# ML estimates for materials that may not exist

With ML-r²SCAN, we obtain for orthorhombic Sr16Al21Si8S3 (space group Pmmm, no. 47) a bulk modulus B of 53 GPa.
Calculations on tetragonal Rh5Cu4Pt intermetallic (space group P4/mmm, no. 123) with ML-r²SCAN+rVV10 yield a bulk modulus B of 232 GPa.